Surrogate-model predictions

zinc-blende InP (space group F-43m), F on P's site next to Si on In's site | estimated HSE06 | E_b (energy released on pairing) for (F_P-Si_In)⁻¹ formed from F_P⁰ + Si_In⁺¹ + 2 e⁻: 0.87 eV
β-N4Si3 (space group P6_3/m), complex formed by silicon-site silver and silicon-site magnesium (Ag_Si–Mg_Si) | estimated HSE06 | E_b (energy released on pairing) for (Ag_Si-Mg_Si)⁻⁴ formed from Ag_Si⁻² + Mg_Si⁻²: -1.44 eV
Si, complex formed by phosphorus on a lattice site and interstitial manganese (P_Si–Mn_i) | ML-predicted HSE06 | E_b (energy released on pairing) for Fermi level at the conduction band minimum: 0.38 eV
cubic O3Y2 (space group Ia-3), complex formed by yttrium-site sodium and yttrium-site tin (Na_Y–Sn_Y) | ML-estimated HSE06 | E_b (energy released on pairing) for (Na_Y-Sn_Y)⁻³ formed from Na_Y⁻² + Sn_Y⁻¹: -0.31 eV
h-BN, complex formed by nitrogen-site carbon and boron-site tungsten (C_N–W_B) | estimated HSE06 | E_b (energy released on pairing) for (C_N-W_B)⁺¹ formed from C_N⁰ + W_B⁺¹: 2.71 eV
θ-Al2O3 (space group C2/m), vacancy of Al next to interstitial C | ML-HSE06 | E_b (energy released on pairing) for (V_Al-C_i)⁺¹ formed from V_Al⁻¹ + C_i⁺²: 5.23 eV
GaInO4Zn (space group P2/m), complex formed by indium-site boron and an oxygen interstitial (B_In–O_i), an ordered alloy | ML-predicted HSE06 | E_b (energy released on pairing) for neutral pair from neutral constituents: 0.73 eV
bixbyite In2O3 (space group Ia-3), complex formed by indium-site hafnium and indium-site tin (Hf_In–Sn_In) | ML-predicted HSE06 | E_b (energy released on pairing) for (Hf_In-Sn_In)⁺² formed from Hf_In⁺¹ + Sn_In⁺¹: -0.34 eV